Estimates for ideal, clean interfaces

crystal & method & remark & work of separation (WoS) [J/m2] \\
\hline
ZnSe$_{2}$(110)/ScPtSb(110) & ML-r2SCAN+rVV10 & - & 1.67 \\
P63mc AlN(11-20) on P-3m1 Cs2PtC2(10-10) & ML-r2SCAN+rVV10 & - & 0.66 \\
HfW$_{2}$(111)/Sr$_{3}$V$_{2}$O$_{8}$(0001) & ML-r2SCAN+rVV10 & this method failed a lab check: work of separation & 1.98 \\
Hf$_{5}$Si$_{3}$(10$\bar{1}$0)/NbB$_{2}$(0001) & ML-r2SCAN+rVV10 & - & 4.88 \\
MnPt(110)/HfSi$_{2}$(010) & ML-r2SCAN+rVV10 & - & 3.69 \\
Pm-3m TbMg(110) on I4/mmm Rb2HgO2(110) & ML-r2SCAN+rVV10 & this method failed a lab check: work of separation & 2.05 \\
Pr$_{2}$O$_{2}$S(0001)/InS(101) & ML-r2SCAN+rVV10 & - & 0.7 \\
RuO$_{2}$(110)/NiSb$_{2}$(101) & ML-r2SCAN+rVV10 & - & 1.53 \\
AlInP$_{2}$(100) [zincblende (110)]/MgAl$_{2}$O$_{4}$(110) & ML-r2SCAN+rVV10 & - & 1.64 \\
bcc W(100)/PdSe$_{2}$(001) & ML-r2SCAN+rVV10 & this method failed a lab check: work of separation & 2.84 \\
Y$_{2}$C(10$\bar{1}$4)/PtS(101) & ML-r2SCAN+rVV10 & this method failed a lab check: work of separation & 3.17 \\
CoB(110)/NdTe(100) & ML-r2SCAN+rVV10 & - & 2.32 \\
Zr$_{2}$Ni(211)/RbCl(100) & ML-r2SCAN+rVV10 & this method failed a lab check: work of separation & 0.57 \\
NbGa$_{3}$(101)/VNi$_{3}$(001) & ML-r2SCAN+rVV10 & - & 4.03 \\
Ti(10$\bar{1}$0)/Hf(10$\bar{1}$1) & ML-r2SCAN+rVV10 & - & 3.92 \\
V(111)/YPt$_{2}$(111) & ML-r2SCAN+rVV10 & - & 4.39 \\
P-6m2 NbN(10-11) on Pnnm CaCl2(100) & ML-r2SCAN+rVV10 & this method failed a lab check: work of separation & 0.98 \\
Ho(0001)/RbHoSe$_{2}$(10$\bar{1}$4) & ML-r2SCAN+rVV10 & this method failed a lab check: work of separation & 1.22 \\
RuP$_{2}$(101)/ZnTe(100) & ML-r2SCAN+rVV10 & - & 1.31 \\
Fm-3m ScSe(100) on Pm-3m TlCl(100) & ML-r2SCAN+rVV10 & this method failed a lab check: work of separation & 0.34 \\
tetragonal PbTiO$_{3}$(100)/KI(110) & ML-r2SCAN+rVV10 & - & 0.62 \\
HfB$_{12}$(111)/Mo(111) & ML-r2SCAN+rVV10 & - & 5.59 \\
Cu$_{2}$O(111)/Rb$_{2}$Te(111) & ML-r2SCAN+rVV10 & - & 1 \\
Ti(0001)/trigonal La$_{2}$O$_{3}$(01$\bar{1}$1) & ML-r2SCAN+rVV10 & this method failed a lab check: work of separation & 1.84 \\